ML-r²SCAN shifted to the HSE06 gap gives CdRuF6 [R-3, #148] a lowest photon energy with direct absorption coefficient α_dir ≥ 1 μm⁻¹ of 2.56 eV.

ML-r²SCAN shifted to the HSE06 gap predicts that SrCaNiO3 [C2/m, #12] has a lowest photon energy with direct absorption coefficient α_dir ≥ 1 μm⁻¹ of 3.78 eV.

ML-r²SCAN shifted to the HSE06 gap gives BaTm2Ga3NO7 [P-1, #2] a lowest photon energy with direct absorption coefficient α_dir ≥ 1 μm⁻¹ of 4.34 eV.

ML-r²SCAN shifted to the HSE06 gap gives Sr2Mg2HfN4 [C2/m, #12] a lowest photon energy with direct absorption coefficient α_dir ≥ 1 μm⁻¹ of 2.20 eV.

ML-r²SCAN+U shifted to the HSE06 gap gives CaZnMnF6 [P-31c] a lowest photon energy with direct absorption coefficient α_dir ≥ 1 μm⁻¹ of 6.57 eV.

ML-r²SCAN shifted to the HSE06 gap predicts that K2OsF6 [P-31m] has a lowest photon energy with direct absorption coefficient α_dir ≥ 1 μm⁻¹ of 3.85 eV.

ML-r²SCAN+rVV10 shifted to the HSE06 gap predicts that Ge8Se7O [P-1, #2] has a lowest photon energy with direct absorption coefficient α_dir ≥ 1 μm⁻¹ of 1.66 eV.

ML-r²SCAN+U shifted to the HSE06 gap gives Ag2Na4Co2O5 [P42/mnm] a lowest photon energy with direct absorption coefficient α_dir ≥ 1 μm⁻¹ of 2.88 eV.

ML-r²SCAN shifted to the HSE06 gap gives BaMgTi2O6 [P4/mmm] a lowest photon energy with direct absorption coefficient α_dir ≥ 1 μm⁻¹ of 3.66 eV.

ML-r²SCAN shifted to the HSE06 gap predicts that Cs9CaSbS5Cl4 [Pnma, #62] has a lowest photon energy with direct absorption coefficient α_dir ≥ 1 μm⁻¹ of 3.42 eV.

ML-r²SCAN shifted to the HSE06 gap predicts that Cs3PdF6 [P21/c, #14] has a lowest photon energy with direct absorption coefficient α_dir ≥ 1 μm⁻¹ of 3.21 eV.

ML-r²SCAN shifted to the HSE06 gap predicts that NaSc4Ag3Se2S6 [Pnma] has a lowest photon energy with direct absorption coefficient α_dir ≥ 1 μm⁻¹ of 2.48 eV.

ML-r²SCAN shifted to the HSE06 gap gives AuCuKF6 [P-31c, #163] a lowest photon energy with direct absorption coefficient α_dir ≥ 1 μm⁻¹ of 3.31 eV.

ML-r²SCAN+rVV10 shifted to the HSE06 gap predicts that Ga12H18GeO4 [P-1] has a lowest photon energy with direct absorption coefficient α_dir ≥ 1 μm⁻¹ of 3.13 eV.

ML-r²SCAN shifted to the HSE06 gap + spin-orbit coupling predicts that KHgTlTe [F-43m] has a lowest photon energy with direct absorption coefficient α_dir ≥ 1 μm⁻¹ of 1.19 eV.

ML-r²SCAN+U shifted to the HSE06 gap gives Mn9O17 [P-1, #2] a lowest photon energy with direct absorption coefficient α_dir ≥ 1 μm⁻¹ of 1.53 eV.